Predictions of a model fitted to DFT for known or invented materials (not calculations)

## Cs2K2MgNiF8 (R-3m)
ML-r2SCAN+rVV10 results
enthalpy of formation: -3.10 eV/atom